Throughout this document, values are a machine-learned model's estimates of what the named functional would produce, not calculations or measurements. Some random noise has been added.

ML-predicted r2SCAN+rVV10 relaxed work of separation for Ti-terminated 211 MAX-structured Ti2SC(0001) coated with Au(111), with an amount of F equivalent to 3/4 ML at the boundary (remark: this method has passed no lab check, and failed one on pairs that react): 0.5 J/m^2.
At the ML-predicted HSE06 level, the binding energy Eb for neutral pair from neutral constituents (positive if bound) for F on S's site next to interstitial vanadium in 2H-MoS2 (P63/mmc) is 1.4 eV.
Checked the ML-predicted r2SCAN relaxed work of separation (impurity left on the energetically preferred surface) for Ir(111) on ruthenium diboride-structured OsB2(210) with N impurities at 6.3e14 cm⁻² between them (remark: not checked against measurements) and got 2.1 J/m^2.
The ML-predicted r2SCAN prediction for the interfacial work of separation of rock salt-structured KCl(110) covered first with 2.7 atoms/nm² of C and then with Cr(110) (remark: not checked against measurements) is about 0.1 J/m^2.
For the dopant segregation energy for one W atom in an interstitial position at the junction of amorphous Ta0.7La0.3O2.2 and Si(001) (remark: an idealized interface; a learned potential made the glass), the ML-predicted r2SCAN value is about 0.8 eV.
